Estimates from a network trained on simulations for materials that may not exist (not first-principles results).

With ML-r²SCAN+rVV10, we obtain for non-crystalline Fe5Nb4C91 (at.%, 2.367 g/cc) (remark: a learned potential made the glass) an energy of formation from the elements of 0.54 eV/atom. Calculations on amorphous B45N28H12Si15 at 1.729 g/cm³ with ML-r²SCAN+rVV10 (remark: a learned potential made the glass) yield an energy of formation from the elements of -0.38 eV/atom. Calculations on K22CoNi2Mo7O39 [P1] with ML-r²SCAN+U yield a K0 of 31.0 GPa. With ML-r2SCAN meta-GGA, we obtain for Li2CaSnF8(10-12) surface [P312] (from the bulk band edges) an ionization energy of 10.00 eV. With ML-HSE06, on the structure from r²SCAN, we obtain for SnIn2S4 [P4/nnc] an ε∞ (HSE06) of 7.00. With ML-HSE06 hybrid DFT, we obtain for the H interstitial (H_i) in HfSn3O5 [I4mm] (remark: further charges may be stable) a (+1/0) charge transition level above the VBM of 1.53 eV. With ML-r2SCAN meta-GGA, we obtain for (Al,Ti)Ox-inserted amorphous SiO2/HfO2 (inserted cations: 50% Al, 50% Ti) (remark: a learned potential made the glass; this method failed a lab check; the HfO2 is largely crystalline) a ΔVt of 0.081 V. With ML-r²SCAN with hybrid band edges, we obtain for a Ti0.7Sn0.3O2/4H-SiC gate stack (remark: a learned potential made the glass; this method failed a lab check) an electron barrier height of -0.36 eV. With ML-r²SCAN with hybrid band edges, we obtain for a Hf0.7Ge0.3O1.45N0.36/GaN gate stack (remark: a learned potential made the glass; this method failed a lab check) an electron barrier height of 1.39 eV. With ML-r²SCAN+rVV10, we obtain for amorphous Zn45In31Ga24 oxide (remark: a learned potential made the glass) a tensile modulus of 100 GPa. Calculations on Cu6RhPd(211) surface [Fm-3m] with ML-r2SCAN meta-GGA yield a surface energy of 1.87 J/m^2. With ML-r2SCAN meta-GGA, we obtain for the crystalline Pd3Au/HfSiO4 interface (remark: a learned potential made the glass; this method failed a lab check) an EWF of 5.45 eV. With ML-r²SCAN+rVV10 with HSE06 band edges, we obtain for Bi(0001) on NaTaO3(120) (orthorhombic perovskite structure) an n-type SBH of 0.19 eV. Calculations on Ba2PdSb3 [Fmmm] with ML-r2SCAN meta-GGA yield a modulus of rigidity of 19.5 GPa. With an ML model of the study of adsorption in HSE06 (starting from r²SCAN's structures), we obtain for ZrTiSn2(10-14) surface [R-3m] a N adsorption energy (HSE06) of -1.00 eV. Calculations on Bi2GaTiVO9 [Cm] with ML-r²SCAN+rVV10 yield a formation energy of -2.23 eV/atom. Calculations on the Cd0.25Mg0.75S0.875Se0.125–AlAs heterointerface, pseudomorphic on In0.3125Ga0.6875As(001) with ML-HSE06 + SOC (remark: this method failed a lab check) yield an Ev(Cd0.25Mg0.75S0.875Se0.125) - Ev(AlAs) of -1.67 eV. Calculations on Sr3Ge2B6O16(1-32) surface [P1] with ML-r2SCAN meta-GGA yield an ionization energy of 6.28 eV. With ML-r²SCAN+rVV10, we obtain for Ta2CrGa3SiTe10 [Pnma] a mh* of 1.27 m_e. With ML-r²SCAN+rVV10, we obtain for non-crystalline Al29H71 (at.%, 2.719 g/cc) (remark: a learned potential made the glass) a tensile modulus of 223 GPa. Calculations on glaserite K3Na(SO4)2 with ML-r2SCAN meta-GGA yield a formation energy of -2.04 eV/atom. Calculations on a Fe atom occupying an O lattice site (Fe_O) in Ba3SrO4 [Cmmm] with ML-r²SCAN with HSE06 band edges (remark: further charges may be stable) yield a (+1/0) charge transition level above the VBM of 2.43 eV. Calculations on NiNb2O6 [P321] with ML-PBEsol+U yield a low-frequency dielectric constant of 62.5. Calculations on non-crystalline SnO2-In2O3-Ga2O3 (molar ratio 66.7:28:5.3) with ML-r²SCAN+rVV10 (remark: a learned potential made the glass) yield a density of 6.64 g/cm^3. Calculations on an iron dopant on a samarium site in SmSeF [R-3m] with ML-HSE06 hybrid DFT (remark: further charges may be stable; 4f levels left out) yield a (+1/0) charge transition level above the VBM of 0.01 eV. Calculations on LuRh(211) surface [Pm-3m] with ML-r2SCAN meta-GGA yield a work function Φ of 3.33 eV. With ML-HSE06 hybrid DFT, we obtain for Al2Si2O7 [Fd-3m] a low-frequency dielectric constant of 19.9. Calculations on the (001) surface of Rb2BaCdSb2 [Pmc21] (from the bulk band edges) with ML-HSE06 hybrid DFT yield an ionization energy of 2.08 eV. Calculations on CsBiO4 [C2/c] with ML-HSE06 hybrid DFT yield an estimated band gap Eg of 3.04 eV. Calculations on the crystalline Zr3HfN4/Al2O3 interface, with 7 interfacial O atoms per nm² with ML-r2SCAN meta-GGA (remark: a learned potential made the glass) yield a work of separation with slabs frozen at the interface geometry of 4.14 J/m^2. Calculations on NaCaTiNbO6 [Pc] with ML-r²SCANh yield an electronic dielectric constant of 4.98. Calculations on a monoclinic Al2O3(100)/orthorhombic ZnGeN2(100) stack with ML-r²SCAN+rVV10 with HSE06 band edges yield an Ev(Al2O3) - Ev(ZnGeN2) of -1.56 eV.